Just to confirm, the room-temperature ML-estimated total thermal conductivity of BaLi4Zr2Se4O17 is 1.1 W/(m K). Just to confirm, the room-temperature ML-estimated band gap E_g of Rb2Ag0.96Na0.04InBr6 (Fm-3m, #225) is 1.73 eV.